Estimated by a model fitted to DFT

estimated r2SCAN+rVV10 gives tetragonal Sn (101) on a cubic BP (110) substrate (remark: this method failed a lab check: work of separation) an ideal work of separation of 1.4 J m-2.